Machine-learning estimates, not calculations

surrogate r2SCAN+rVV10 run on film of BeTe (110) on Li2O (111) finished: work of separation = 0.2 J/m²
surrogate r2SCAN+rVV10 run on film of MgAu (111) on ZnSe (110) (remark: this method failed a lab check: work of separation) finished: work of separation = 0.8 J/m²